Estimates for ideal, clean interfaces

Calculations on P6$_{3}$/mmc Ru(10$\bar{1}$0)/R3m MoS$_{2}$(0001) with ML-r²SCAN+rVV10 (remark: this method failed a lab check: work of separation) yield a work of separation of 1.7 J/m². Calculations on Fm-3m TiN(100) on P6/mmm CoSn(20-21) with ML-r²SCAN+rVV10 yield a work of separation of 1.5 J/m².